Estimated by a model fitted to DFT

Formula, Functional, Remark, Work of separation [J/m2]
rutile RuO2(110) on tetragonal MgF2(100), ML-r2SCAN+rVV10, this method failed a lab check: work of separation, 0.6